Estimated by a model fitted to DFT

1. cubic Sr3SnO(100)/cubic HoTl(100): ML-predicted r²SCAN+rVV10 work of separation W_sep 1.91 J/m2
2. tetragonal CuAu(101)/monoclinic TiO(20-1): ML-predicted r²SCAN+rVV10 work of separation W_sep 2.35 J/m2
3. cubic NbO(100)/tetragonal TiSb2(110): ML-predicted r²SCAN+rVV10 work of separation W_sep 2.4 J/m2
4. cubic PtSn2(110)/trigonal Sc2C(10-10): ML-predicted r²SCAN+rVV10 work of separation W_sep 1.9 J/m2
5. I41/amd Mo2N(101) on R-3m KLuS2(10-14): ML-predicted r²SCAN+rVV10 (remark: this method failed a lab check: work of separation) work of separation W_sep 1.24 J/m2
6. tetragonal ZnSnAs2(110)/cubic IrP3(110): ML-predicted r²SCAN+rVV10 work of separation W_sep 1.74 J/m2
7. cubic ScPt(110)/cubic TiIr3(110): ML-predicted r²SCAN+rVV10 work of separation W_sep 4.34 J/m2
8. tetragonal FeNi(001)/monoclinic ScNbO4(110): ML-predicted r²SCAN+rVV10 (remark: this method failed a lab check: work of separation) work of separation W_sep 1.67 J/m2
9. orthorhombic Cu3Ge(001)/orthorhombic Y3Ge4(001): ML-predicted r²SCAN+rVV10 work of separation W_sep 2.13 J/m2
10. tetragonal Nb5Te4(110)/TiSi2(111) [Fddd]: ML-predicted r²SCAN+rVV10 work of separation W_sep 0.95 J/m2
11. R-3m Bi2Te2Se(0001) on Fm-3m CdF2(111): ML-predicted r²SCAN+rVV10 work of separation W_sep 0.29 J/m2
12. cubic VN(100)/tetragonal NbP(001): ML-predicted r²SCAN+rVV10 work of separation W_sep 3.34 J/m2
13. rock-salt KF(100)/rhombohedral BaSnF6(01-12): ML-predicted r²SCAN+rVV10 work of separation W_sep 0.43 J/m2
14. Fm-3m Ni(111) on Cmcm BaPdS2(110): ML-predicted r²SCAN+rVV10 (remark: this method failed a lab check: work of separation) work of separation W_sep 1.68 J/m2
15. rhombohedral B6P(01-12)/cubic ZnFe2O4(111): ML-predicted r²SCAN+rVV10 work of separation W_sep 1.92 J/m2
16. tetragonal Nb5Si3(100)/hexagonal Co(10-11): ML-predicted r²SCAN+rVV10 work of separation W_sep 4.36 J/m2